Surrogate-model predictions

a film of rhombohedral CuGaO$_2$(01$\bar{1}$2) on cubic CdTe(110) was studied in ML-predicted r2SCAN+rVV10, where its separation work equals 0.4 J/m2.

Within ML-predicted r2SCAN+rVV10, Pnma Cr3C2(100) on C2/m Sr2Ru3O10(10-1) is found to have a separation work of 5.05 J/m2.

a film of cubic PrH$_2$(111) on cubic NaCl(100) was studied in ML-predicted r2SCAN+rVV10 (remark: this method failed a lab check: work of separation), where its separation work equals 0.23 J/m2.

Within ML-predicted r2SCAN+rVV10, Cd(0001) bonded to MgAl$_2$O$_4$(001) (spinel structure) (remark: this method failed a lab check: a work of adhesion's change between two substrates) is found to have an ideal work of separation (W$_{sep}$) of 0.44 J/m2.

a film of NaCl-type TbAs(100) on hexagonal Zr(10$\bar{1}$1) was studied in ML-predicted r2SCAN+rVV10, where its separation work equals 2.56 J/m2.

Fd-3m Fe3O4(111) on Cmcm CrB(021) was studied in ML-predicted r2SCAN+rVV10, where its separation work equals 4.36 J/m2.

a film of cubic HfB$_{12}$(100) on tetragonal Ir$_3$Si(001) was studied in ML-predicted r2SCAN+rVV10, where its separation work equals 5.52 J/m2.

a film of rhombohedral Ti$_8$C$_5$(01$\bar{1}$2) on cubic Ge(100) was studied in ML-predicted r2SCAN+rVV10 (remark: this method failed a lab check: work of separation), where its separation work equals 2.62 J/m2.